Surrogate-model predictions

GaN, complex formed by Hf incorporated on the Ga sublattice and vanadium in an interstitial position by ML-HSE (remark: shallow levels aren't counted) => transition level above valence band (+3/+2) 1.53 eV
monoclinic HfO2 (P21/c), nearest-neighbor pair of a Mn interstitial and an In atom occupying a Hf site by ML-estimated HSE06 (remark: shallow levels aren't counted) => transition level above valence band (+4/+3) 0.9 eV
alpha-Al2O3 (R-3c), complex of a Hf atom occupying an Al site and a Ni atom at an interstitial site by ML-estimated HSE06 (remark: shallow levels aren't counted) => transition level above valence band (-1/-2) 7.81 eV
hexagonal La$_2$O$_3$, complex of an interstitial Co atom and an interstitial vanadium atom by surrogate hybrid DFT (HSE06) (remark: shallow levels aren't counted) => (-2/-1) level relative to the valence band maximum 4.83 eV